ML estimates for real and hypothetical materials.

Li3Pd (Fm-3m)
functional: ML-r2SCAN
400–700 nm absorption cross section per volume of a sphere in water in the small-particle limit: 30.8 μm²/μm³

SrAu2BiSb (P2_1/m)
functional: ML-r²SCAN+rVV10
400–700 nm absorption cross section per volume of a sphere in water in the small-particle limit: 14.6 μm²/μm³

RhHfB4 (P6/mmm)
functional: ML-r2SCAN
400–700 nm absorption cross section per volume of a sphere in water in the small-particle limit: 15.4 μm²/μm³

LaYZn3BiPd2Au2 (R3m)
functional: ML-r2SCAN
400–700 nm absorption cross section per volume of a sphere in water in the small-particle limit: 20.5 μm²/μm³

LaInZnSn2 (I-4m2)
functional: ML-r2SCAN
400–700 nm absorption cross section per volume of a sphere in water in the small-particle limit: 11.4 μm²/μm³

Hf12Co3Mo6N13 (P2)
functional: ML-r2SCAN
400–700 nm absorption cross section per volume of a sphere in water in the small-particle limit: 13.5 μm²/μm³

LaPd2ZnAl (P4/nmm)
functional: ML-r2SCAN
400–700 nm absorption cross section per volume of a sphere in water in the small-particle limit: 26.8 μm²/μm³

Sr2PdCu3Ga4 (P-4m2)
functional: ML-r2SCAN
400–700 nm absorption cross section per volume of a sphere in water in the small-particle limit: 29.6 μm²/μm³

Hf4RuCu3 (P4/mmm)
functional: ML-r2SCAN
400–700 nm absorption cross section per volume of a sphere in water in the small-particle limit: 18.5 μm²/μm³

VMoRhPt (Pmmm)
functional: ML-r2SCAN
400–700 nm absorption cross section per volume of a sphere in water in the small-particle limit: 7.73 μm²/μm³

Ag3Zn7Ba (P3m1)
functional: ML-r2SCAN
400–700 nm absorption cross section per volume of a sphere in water in the small-particle limit: 13.2 μm²/μm³

EuGa2 (P6/mmm)
functional: ML-r2SCAN
400–700 nm absorption cross section per volume of a sphere in water in the small-particle limit: 17.9 μm²/μm³

BaPtAg (C2/m)
functional: ML-r2SCAN
400–700 nm absorption cross section per volume of a sphere in water in the small-particle limit: 16.8 μm²/μm³

ordered ScCu2As0.5P1.5 (P-4m2)
functional: ML-r2SCAN
400–700 nm absorption cross section per volume of a sphere in water in the small-particle limit: 12.9 μm²/μm³

La2Au3RuGa4 (P-4m2)
functional: ML-r2SCAN
400–700 nm absorption cross section per volume of a sphere in water in the small-particle limit: 19.5 μm²/μm³

Au4InBi (F-43m)
functional: ML-r2SCAN
400–700 nm absorption cross section per volume of a sphere in water in the small-particle limit: 13.3 μm²/μm³

YMg3CrCo7Pt (P21/m)
functional: ML-r2SCAN
400–700 nm absorption cross section per volume of a sphere in water in the small-particle limit: 15.0 μm²/μm³

In6Ag5Bi (Immm)
functional: ML-r2SCAN
400–700 nm absorption cross section per volume of a sphere in water in the small-particle limit: 9.1 μm²/μm³

Zr6CoZn2 (P-62m)
functional: ML-r2SCAN
400–700 nm absorption cross section per volume of a sphere in water in the small-particle limit: 14.1 μm²/μm³

MoPt5Zn2 (Pbam)
functional: ML-r2SCAN
400–700 nm absorption cross section per volume of a sphere in water in the small-particle limit: 9.9 μm²/μm³

U2Hf (P6/mmm)
functional: ML-r2SCAN
400–700 nm absorption cross section per volume of a sphere in water in the small-particle limit: 8.26 μm²/μm³

NiMg2 (C2/m)
functional: ML-r2SCAN
400–700 nm absorption cross section per volume of a sphere in water in the small-particle limit: 14.8 μm²/μm³

La2Ni6BiGe (R-3m)
functional: ML-r2SCAN
400–700 nm absorption cross section per volume of a sphere in water in the small-particle limit: 19.8 μm²/μm³

Ba4Y2Mn9 (Pmm2)
functional: ML-r2SCAN
400–700 nm absorption cross section per volume of a sphere in water in the small-particle limit: 20.9 μm²/μm³